Machine-learning estimates, not calculations

| Formula | Space group | Case | Functional | Result |
|---|---|---|---|---|
| 4H-SiC | P63mc | nearest-neighbour pair of a single P atom replacing Si and the Fe interstitial | estimated HSE06 | binding energy associated with P_Si(+1) + Fe_i(0) + e⁻ → P_Si–Fe_i(0) 0.14 eV |
| monoclinic HfO2 | - | Nb on Hf's site next to Ta on Hf's site | ML-estimated HSE06 | binding energy (positive if they attract) (Fermi level at mid-gap) -0.15 eV |